BaSn0.5Ti0.5O3–PbSnO3 heterointerface grown on PbZr0.75Sn0.25O3(001) / an ML model of a dielectric-dependent hybrid + SOC (remark: this method failed a lab check) / electron barrier from the first layer into the second -0.95 eV
amorphous ZrO2 covered by Ba3In, with 4.5 O/nm² at the interface / ML-r²SCAN (remark: a learned potential made the glass) / unrelaxed work of separation 3.16 J/m²